Approximate values from a learned model for materials that may not exist

ordered Mg0.5Zn0.5Te0.25Se0.75 (Amm2) | ML-r2SCAN+rVV10 and r2SCAN | absolute value of the hydrostatic piezoelectric modulus dh 0.32 pC/N
Cu2BiYO2S2 (P4mm) | ML-r2SCAN meta-GGA | absolute value of the hydrostatic piezoelectric modulus dh 2.32 pC/N
Al2Ga2Sb2AsP (I-42d) | ML-r2SCAN+rVV10 and r2SCAN | absolute value of the hydrostatic piezoelectric modulus dh 0.12 pC/N
Y2Ge6Se8S (P321) | ML-r2SCAN meta-GGA | absolute value of the hydrostatic piezoelectric modulus dh 0.58 pC/N
MgAg2GeTe4 (I-4) | ML-r2SCAN+rVV10 and r2SCAN | absolute value of the hydrostatic piezoelectric modulus dh 0.00 pC/N
CsBe2(AlO3)F2 (R32) | ML-r2SCAN meta-GGA | absolute value of the hydrostatic piezoelectric modulus dh 0.00 pC/N
CoSc3O6 (Cmc21) | ML-r2SCAN+U and HSE06 | absolute value of the hydrostatic piezoelectric modulus dh 1.55 pC/N
Be3Te2Cl2 (P-4) | ML-r2SCAN+rVV10 and r2SCAN | absolute value of the hydrostatic piezoelectric modulus dh 0.37 pC/N
ordered Al2Te1.5S1.5 (Cm) | ML-r2SCAN+rVV10 and r2SCAN | absolute value of the hydrostatic piezoelectric modulus dh 2.75 pC/N
Al2GaAs3 (Cc) | ML-r2SCAN+rVV10 and r2SCAN | absolute value of the hydrostatic piezoelectric modulus dh 0.07 pC/N
CuSbTeS (Cc) | ML-r2SCAN meta-GGA | absolute value of the hydrostatic piezoelectric modulus dh 14.76 pC/N
Ag2BeMnMgGeSe6 (P21) | ML-r2SCAN meta-GGA | absolute value of the hydrostatic piezoelectric modulus dh 0.47 pC/N
BeLi2SiTe4 (I-4) | ML-r2SCAN+rVV10 and r2SCAN | absolute value of the hydrostatic piezoelectric modulus dh 0.03 pC/N
GaLu3O6 (Cmc21) | ML-r2SCAN meta-GGA | absolute value of the hydrostatic piezoelectric modulus dh 0.59 pC/N
ZnCd4O5 (I-4) | ML-r2SCAN meta-GGA | absolute value of the hydrostatic piezoelectric modulus dh 0.00 pC/N
Li2BeSiS4 (I-4) | ML-r2SCAN+rVV10 and r2SCAN | absolute value of the hydrostatic piezoelectric modulus dh 0.04 pC/N
ordered AgGe0.5Si0.5S2 (I-4) | ML-r2SCAN meta-GGA | absolute value of the hydrostatic piezoelectric modulus dh 0.08 pC/N
TiCaO3 (R3m) | ML-r2SCAN meta-GGA | absolute value of the hydrostatic piezoelectric modulus dh 23.63 pC/N
In2Mg3S6 (R3) | ML-r2SCAN+rVV10 and r2SCAN | absolute value of the hydrostatic piezoelectric modulus dh 1.27 pC/N
ordered Ac2Te1.5Se1.5 (R3m) | ML-r2SCAN+rVV10 and r2SCAN | absolute value of the hydrostatic piezoelectric modulus dh 0.59 pC/N
NaSnPO3 (Cc) | ML-r2SCAN+rVV10 and r2SCAN | absolute value of the hydrostatic piezoelectric modulus dh 14.35 pC/N
VZr11O24 (Pmm2) | ML-r2SCAN+U and HSE06 | absolute value of the hydrostatic piezoelectric modulus dh 0.38 pC/N
AgGaW2O8 (P1) | ML-r2SCAN meta-GGA | absolute value of the hydrostatic piezoelectric modulus dh 2.10 pC/N
La13Lu3O24 (C2) | ML-r2SCAN meta-GGA | absolute value of the hydrostatic piezoelectric modulus dh 0.22 pC/N
Na4Ga3Si3O12Br (P-43n) | ML-r2SCAN meta-GGA | absolute value of the hydrostatic piezoelectric modulus dh 0.00 pC/N
CdAg2SiTe4 (I-4) | ML-r2SCAN+rVV10 and r2SCAN | absolute value of the hydrostatic piezoelectric modulus dh 0.00 pC/N
Y3WO7 (C2221) | ML-r2SCAN and HSE06 | absolute value of the hydrostatic piezoelectric modulus dh 0.00 pC/N
KMgAl3Te5Se (C2221) | ML-r2SCAN and HSE06 | absolute value of the hydrostatic piezoelectric modulus dh 0.26 pC/N
MgCd4O5 (P3m1) | ML-r2SCAN meta-GGA | absolute value of the hydrostatic piezoelectric modulus dh 1.73 pC/N
CuNd2GeO6 (Pmm2) | ML-r2SCAN+U and HSE06 | absolute value of the hydrostatic piezoelectric modulus dh 4.08 pC/N
Cu14Ga7In8TlTe30 (I-4) | ML-r2SCAN+rVV10 and r2SCAN | absolute value of the hydrostatic piezoelectric modulus dh 0.00 pC/N
Na3TiS3 (P213) | ML-r2SCAN meta-GGA | absolute value of the hydrostatic piezoelectric modulus dh 0.23 pC/N